Properties predicted by machine learning for real and hypothetical materials (not first-principles results):

crystal & space group & functional & result \\
\hline
N4OPYb3 & I4/mcm & ML-DFT-HSE06 & estimated band gap with spin-orbit coupling 1.75 eV \\
Mg2As2O7 & C2 & ML-DFT-r2SCAN & highest polar longitudinal frequency 995 cm-1 \\